Machine-learning estimates, not calculations

Hf0.5Zr0.5O2 in hafnia's polar orthorhombic form, with Hf and Zr in alternate (001) planes, Ca on Hf's site next to F on O's site | ML-estimated HSE06 | energy released by the reaction Ca_Hf(-2) + F_O(-1) → Ca_Hf–F_O(-3): 0.3 eV
InGaZnO4 (P2/m), nearest-neighbor pair of K at a Zn site and Ca on the Zn site, an ordered alloy | surrogate HSE06 | binding energy (positive if they attract) (Ca_Zn(0) + K_Zn(-1) → Ca_Zn–K_Zn(-1)): 0.04 eV
HfO2 (Pca21), nearest-neighbour configuration of Re occupying one Hf site and Zr substituting for Hf | ML-HSE06 | binding energy of the complex formed via Re_Hf(-2) + Zr_Hf(0) → Re_Hf–Zr_Hf(-2): 0.09 eV
4H-SiC (P63mc), complex of F occupying one C site and a single F atom replacing C at nearest-neighbour separation | surrogate HSE06 | binding energy (positive if they attract) (F_C(-1) + F_C(0) → F_C–F_C(-1)): 2.27 eV
wurtzite AlN, Re at a site normally held by Al directly beside one Mg atom in place of a host Al atom | estimated HSE06 | binding energy of the 0 complex: 0.63 eV
α-quartz SiO2, N_i defect as a nearest neighbour of an extra Na atom between lattice sites | ML-HSE06 | binding energy for E_F pinned at the conduction band's bottom: 0.19 eV
wurtzite GaN (P63mc), nearest-neighbor pair of Sn replacing a Ga atom and F in place of one N atom | ML-HSE06 | E_B (neutral): 1.11 eV
diamond-cubic Ge, V_Ge defect in the first coordination shell of a single Zr atom replacing Ge | surrogate HSE06 | binding energy (positive if they attract) (Zr_Ge(0) + v_Ge(-2) → Zr_Ge–v_Ge(-2)): 1.39 eV